Throughout this document, values are a machine-learned model's estimates of what the named functional would produce, not calculations or measurements. Some random noise has been added.

For the W(110)/SrMoO₃(110) (cubic perovskite type) boundary decorated with F at a dose of 1.4e15 cm^-2 (remark: not checked against measurements), the relaxed film-substrate work of separation expected from estimated r²SCAN is 1.39 J/m^2.
For Au(111) on Si-ended La₂SiO₅(010) (X1 oxyorthosilicate type) with 11.3 atoms/nm² of H between them (remark: this method failed a lab check: a work of adhesion's change between two substrates), we find the estimated r2SCAN+rVV10 work of adhesion (energy per area to part the interface into relaxed surfaces, leaving the impurity where the energy is lower) to be 0.40 J/m^2.
For reference, the estimated r2SCAN+rVV10 work of separation (relaxed separated slabs minus the joined interface, per unit area, with the impurity on its preferred side) for NiAl(110)/HfN(001) (rock salt type) with 0.44 ML of O between film and substrate (remark: this method has passed no lab check, and failed one on pairs that react) is 1.8 J/m^2.
For Rh(111) deposited over an amount of Mg equivalent to 0.59 ML on La₂SiO₅(100) (X1 oxyorthosilicate type) (remark: not checked against measurements), we find the estimated r²SCAN relaxed film-substrate work of separation to be about 0.5 J/m^2.
What does estimated r2SCAN+rVV10 give for the work of separation (relaxed, with the impurity staying on whichever surface gives the lower energy) of Na(110)/B-ended TiB₂(0001) (aluminium diboride type) with S at a coverage of 1/3 ML between film and substrate (remark: this method has passed no lab check, and failed one on pairs that react)? 1.6 J/m^2.
The short answer is that the estimated r2SCAN+rVV10 relaxed interfacial work of separation for CoAl(110)/TiO₂(101) (rutile structure) with 10.0 atoms of N per square nanometre between film and substrate (remark: this method failed a lab check: a work of adhesion's change between two substrates) is about 1.33 J/m^2.
At the estimated r2SCAN+rVV10 level, the relaxed interfacial work of separation for TiAl(101) on Hf-ended SrHfO₃(101) (orthorhombic perovskite type) with 3.8 atoms/nm² of O between them (remark: this method failed a lab check: a work of adhesion's change between two substrates) is about 1.44 J/m^2.
The estimated r2SCAN+rVV10 number for the relaxed interfacial work of separation of the Ni(001)/Y₂SiO₅(-111) (X2 oxyorthosilicate type) stack with Cr impurities at 4.0e14 cm⁻² between the layers (remark: this method failed a lab check: a work of adhesion's change between two substrates) is 1.5 J/m^2.
The value we adopt for the estimated r2SCAN+rVV10 work of adhesion (energy per area to part the interface into relaxed surfaces, leaving the impurity where the energy is lower) of Rh(111) bonded to Ga₂O₃(010) (β-gallia structure) with B at a dose of 3.6e14 cm^-2 in between (remark: this method failed a lab check: a work of adhesion's change between two substrates) is 3.0 J/m^2.
Estimated relaxed work of separation (impurity left on the energetically preferred surface) for a layer of Rh(111) on a substrate of PtSi(011) (MnP type) with 7.7 atoms/nm² of F sandwiched between them (remark: this method has passed no lab check, and failed one on pairs that react) (estimated r2SCAN+rVV10): about 1.2 J/m^2.
Result for the Ni(001)/TaN(001) (rock salt structure) interface with F at 0.62 monolayer coverage (remark: not checked against measurements), estimated r²SCAN level, separation energy per unit area (after relaxation, impurity kept on the side that minimizes the energy): about 0.1 J/m^2.
The entry for Au(111) bonded to LiTaO₃(10-10) (lithium niobate type) with S at 11.4 atoms per nm² in between (remark: this method failed a lab check: a work of adhesion's change between two substrates) records the estimated r2SCAN+rVV10 work of separation after relaxation as about 0.4 J/m^2.
Estimated r2SCAN+rVV10 work of adhesion (energy per area to part the interface into relaxed surfaces, leaving the impurity where the energy is lower) for In(101) on NaF(001) (rock salt type) with 11.3 F atoms per square nanometre trapped beneath the film (remark: this method failed a lab check: a work of adhesion's change between two substrates): 0.8 J/m^2.
For the work of separation after relaxation of MoSi₂(001) (molybdenum disilicide type) coated with Al(001), with 3.3e14 Mg atoms per square centimetre at the boundary (remark: this method has passed no lab check, and failed one on pairs that react), estimated r2SCAN+rVV10 yields 2.5 J/m^2.
